Estimated by a model fitted to DFT

Compound  Symmetry  Case  Functional  Remark  Result
alpha-quartz SiO2  -  nearest-neighbour configuration of Ga on the Si sublattice and the Sr-on-Si substitution  ML-estimated HSE06  -  energy released by the reaction Ga_Si(0) + Sr_Si(0) → Ga_Si–Sr_Si(0) 1.95 eV
wurtzite AlN  -  S_N-Ni_i pair  estimated HSE06  shallow levels aren't counted  transition level above valence band (+3/+2) 0.61 eV
θ-Al2O3  C2/m  Ge on Al's site next to Ti on Al's site  estimated HSE06  -  binding energy when E_F lies at mid-gap -0.31 eV
diamond cubic Si  -  Ag on Si's site next to Au on Si's site  estimated HSE06  -  binding energy (positive if they attract) (Fermi level at the conduction band's bottom) 1.43 eV
polar orthorhombic HfO2  -  Be_Hf-V_O complex  ML-estimated HSE06  -  stabilization energy of the pair in Be_Hf(-2) + v_O(-2) → Be_Hf–v_O(-4) -0.27 eV
4H-SiC  -  Ti substituting for Si beside a Ca_C substitution  surrogate HSE06  shallow levels aren't counted  transition level above valence band (+3/+2) 0.19 eV
monoclinic ZrO2  -  Ba substituting for Zr and Al substituting for Zr side by side  ML-estimated HSE06  shallow levels aren't counted  -1/-3 thermodynamic level (from VBM) 2.25 eV
rutile SnO2  -  interstitial C next to interstitial F  estimated HSE06  -  charge-conserving binding energy for C_i(+4) + F_i(-1) → C_i–F_i(+3) 2.04 eV